Estimated by a model fitted to DFT

At the ML-predicted HSE06 hybrid DFT level, a complex of a S-for-O substitution and a Be-for-Ti substitution (SO–BeTi) in rutile titania (P4₂/mnm, tetragonal) shows a binding energy (positive if they attract) (Be_Ti(-2) + S_O(+6) → Be_Ti–S_O(+4)) of 2.53 eV.
At the estimated HSE06 hybrid DFT level, a complex of a W-for-Zr substitution and a C-for-O substitution (WZr–CO) in ordered Hf₀.₅Zr₀.₅O₂ (Pc, monoclinic) (ordered alloy) shows a binding energy (positive if they attract) (Fermi level at the host's own trapped hole's level) of -0.99 eV.
At the ML-estimated HSE06 hybrid DFT level, a complex of a Zr-for-C substitution and an Au-for-C substitution (ZrC–AuC) in 4H-carborundum (P6₃mc, hexagonal) shows a binding energy (positive if they attract) (Au_C(+1) + Zr_C(+2) → Au_C–Zr_C(+3)) of 0.72 eV.
At the ML-HSE06 hybrid DFT level, a complex of a Zn-for-Al substitution and a Na-for-Al substitution (ZnAl–NaAl) in theta-aluminium oxide shows a binding energy (positive if they attract) (Na_Al(0) + Zn_Al(+1) → Na_Al–Zn_Al(+1)) of 0.77 eV.
At the ML-predicted HSE06 hybrid DFT level, a complex of a N-for-O substitution and an In-for-Y substitution (NO–InY) in cubic yttrium(III) oxide shows a binding energy (positive if they attract) (Fermi level at the conduction band's bottom) of -0.31 eV.
At the ML-HSE06 hybrid DFT level, C on Si's site next to Mg on Si's site in β-Si3N4 (P63/m) shows a binding energy (positive if they attract) (C_Si(0) + Mg_Si(-1) → C_Si–Mg_Si(-1)) of 1.2 eV.
At the ML-predicted HSE06 hybrid DFT level, B on Mg's site next to P on Mg's site in MgO (Fm-3m) shows a binding energy (positive if they attract) (B_Mg(+1) + P_Mg(-1) → B_Mg–P_Mg(0)) of 2.7 eV.
At the ML-r2SCAN meta-GGA level, Agᵢ diffusion in dicopper oxide (Cu₂O) (Pn3̄m, cubic) (cuprite, doubly positive) shows a migration barrier of 0.42 eV.
At the surrogate HSE06 hybrid DFT level, a complex of a H interstitial defect and a Cl interstitial defect (Hᵢ–Clᵢ) in baddeleyite (zirconium oxide) shows a binding energy (positive if they attract) (Fermi level at mid-gap) of 0.31 eV.
At the ML-predicted r2SCAN meta-GGA level, Hfᵢ diffusion in stannic oxide (SnO₂) (P4₂/mnm, tetragonal) (rutile, doubly positive) shows a migration barrier of 1.75 eV.
According to estimated HSE06 hybrid DFT, Scᵢ diffusion in lanthanum aluminum oxide (LaAlO₃) (R3̄c, rhombohedral) (rhombohedral, triply positive) has a migration barrier of 1.82 eV.
According to estimated HSE06 hybrid DFT, a complex of a F interstitial defect and a F interstitial defect (Fᵢ–Fᵢ) in monoclinic gallia (remark: shallow levels aren't counted) has a transition level below conduction band (+1/0) of 3.61 eV.